a-Sn0.32Ge0.3Ti0.24P0.14O2.07 was studied in ML-r²SCAN+rVV10 (remark: a learned potential made the glass), where its per-atom formation energy equals -2.2 eV/atom. Sr3Sc2O5I2 (I4/mmm) was studied in ML-HSE06+D3, where its estimated VBM–CBM gap equals 5.0 eV. Within ML-r²SCAN, quasi-harmonic to first order, Sb2Te3O11 (C222) is found to have an average linear CTE at room temperature (r2SCAN) of 7 10⁻⁶/K. Within ML-r²SCAN+U, Ba3MgGe2O9 (P-3m1) is found to have a G of 73 GPa.